Neural-network predictions for real and hypothetical materials (not first-principles results).

Compound, Symmetry, System, Method, Remark, Result
Ho₆CdSi₃S₄, "R3̄m, No. 166", -, ML-HSE06 hybrid DFT, 4f levels left out, predicted band gap 0.0 eV
gadolinium scandium gallium oxide Gd₄Sc₃Ga₉O₂₄, "Pbcn, No. 60", -, ML-r2SCAN meta-GGA, -, hole mass 7 m_e
amorphous Nb-Bi-Ti-O (cation ratio Nb:Bi:Ti = 55:36:9), -, -, ML-r2SCAN meta-GGA, a learned potential made the glass, static dielectric constant 28
ordered MgBr₀.₅Cl₁.₅, "R3̄m, No. 166", "Al-for-Mg substitution (Al_{Mg}), growth conditions giving the lowest defect formation energy", ML-r2SCAN+rVV10 with HSE06 band edges, further charges may be stable, formation energy with Fermi level in mid gap 0.1 eV